Estimates, from a fitted model

ML-estimated band gap energy [electron-volts]:
Sn2SbS0.6Se1.4I3 = 1.53
Mg0.62Ni0.38O = 4.01
Ba2CaP2 = 1.68
CsSr(AlH4)3 = 4.98
HgGeS2 = 2.07
Pr0.6Lu0.4PO4 = 7.65
PtAgSbSe3 = 0.72
Li0.24Ag0.76GaSe2 = 1.98